Task: estimate the ML-r2SCAN+U result for MnCoAsO6 (P42nm, No. 102) (remark: without LO-TO splitting).
Answer: highest-frequency Γ mode without LO–TO splitting 800 1/cm

Q: What does ML-r2SCAN meta-GGA give for Ac3Mg2TcO9 (P-3) (remark: without LO-TO splitting)?
A: The highest-frequency Γ mode without LO–TO splitting is 730 1/cm.

Task: estimate the ML-r2SCAN meta-GGA result for Na4CdO3 (Cc, No. 9) (remark: without LO-TO splitting).
Answer: highest-frequency Γ mode without LO–TO splitting 505 1/cm

Q: What does ML-r2SCAN meta-GGA give for Hf3O2S4 (Pnnm, No. 58) (remark: without LO-TO splitting)?
A: The highest-frequency Γ mode without LO–TO splitting is 637 1/cm.

Task: estimate the ML-r2SCAN meta-GGA result for Ra2PuSnO6 (Fm-3m, No. 225) (remark: without LO-TO splitting).
Answer: highest-frequency Γ mode without LO–TO splitting 686 1/cm

Q: What does ML-r2SCAN meta-GGA give for NaTiO(AsO4) (P21/c) (remark: without LO-TO splitting)?
A: The highest-frequency Γ mode without LO–TO splitting is 957 1/cm.

Q: What does ML-r2SCAN meta-GGA give for Rh15Co (Pm-3m, No. 221) (remark: without LO-TO splitting)?
A: The highest-frequency Γ mode without LO–TO splitting is 233 1/cm.

Q: What does ML-r2SCAN meta-GGA give for LiRaGaF6 (P312) (remark: without LO-TO splitting)?
A: The highest-frequency Γ mode without LO–TO splitting is 540 1/cm.

Q: What does ML-r2SCAN+rVV10 give for BaTl3CuTe2As4 (P-1, No. 2) (remark: without LO-TO splitting)?
A: The highest-frequency Γ mode without LO–TO splitting is 243 1/cm.

Q: What does ML-r2SCAN+rVV10 give for Rb3CuSe2 (R-3c) (remark: without LO-TO splitting)?
A: The highest-frequency Γ mode without LO–TO splitting is 314 1/cm.

Task: estimate the ML-r2SCAN meta-GGA result for RaY6CrGe2S15 (P1) (remark: without LO-TO splitting).
Answer: highest-frequency Γ mode without LO–TO splitting 413 1/cm

Task: estimate the ML-r2SCAN+rVV10 result for MgCd2Te3 (Pnn2) (remark: without LO-TO splitting).
Answer: highest-frequency Γ mode without LO–TO splitting 258 1/cm

Task: estimate the ML-r2SCAN meta-GGA result for TeSeO4 (Cc, No. 9) (remark: without LO-TO splitting).
Answer: highest-frequency Γ mode without LO–TO splitting 831 1/cm

Task: estimate the ML-r2SCAN meta-GGA result for Cu2Pt3Au3 (Cmc21, No. 36) (remark: without LO-TO splitting).
Answer: highest-frequency Γ mode without LO–TO splitting 217 1/cm

Q: What does ML-r2SCAN meta-GGA give for C11H14N2OS (P-1, No. 2) (remark: without LO-TO splitting)?
A: The highest-frequency Γ mode without LO–TO splitting is 3194 1/cm.

Task: estimate the ML-r2SCAN meta-GGA result for CaLa3Bi4 (Pm-3m, No. 221) (remark: without LO-TO splitting).
Answer: highest-frequency Γ mode without LO–TO splitting 139 1/cm

Q: What does ML-HSEsol give for Cs3Pa3CdPb2I24 (R-3m, No. 166) (remark: without LO-TO splitting)?
A: The highest-frequency Γ mode without LO–TO splitting is 177 1/cm.

Q: What does ML-r2SCAN meta-GGA give for Na3GaO3 (P21/c, No. 14) (remark: without LO-TO splitting)?
A: The highest-frequency Γ mode without LO–TO splitting is 690 1/cm.

Task: estimate the ML-r2SCAN meta-GGA result for Rb2CaCeSe2O2 (C2/c, No. 15) (remark: without LO-TO splitting).
Answer: highest-frequency Γ mode without LO–TO splitting 522 1/cm

Task: estimate the ML-r2SCANh result for LiFeSiO4 (C2221, No. 20) (remark: without LO-TO splitting).
Answer: highest-frequency Γ mode without LO–TO splitting 1030 1/cm

Q: What does ML-r2SCAN meta-GGA give for Hf2Sn3Ge (P1, No. 1) (remark: without LO-TO splitting)?
A: The highest-frequency Γ mode without LO–TO splitting is 212 1/cm.

Q: What does ML-r2SCAN meta-GGA give for BiInF6 (Fm-3m) (remark: without LO-TO splitting)?
A: The highest-frequency Γ mode without LO–TO splitting is 568 1/cm.

Task: estimate the ML-r2SCAN meta-GGA result for Zn8GaAl15O32 (R-3m) (remark: without LO-TO splitting).
Answer: highest-frequency Γ mode without LO–TO splitting 789 1/cm

Q: What does ML-r2SCAN meta-GGA give for HfSnO4 (C2/c, No. 15) (remark: without LO-TO splitting)?
A: The highest-frequency Γ mode without LO–TO splitting is 744 1/cm.